1. amorphous Sc–Al–W–P–O–N (21.7 at.% Sc, 12.5 at.% Al, 4.8 at.% W, 1.2 at.% P, 41.9 at.% O and 17.9 at.% N): ML-r²SCAN+rVV10 (remark: a learned potential made the glass) density 4.30 g/cm³
2. CoZrBP glass (atomic ratio Co:Zr:B:P = 63:10:11:16): ML-r²SCAN (remark: a learned potential made the glass) density 7.66 g/cm³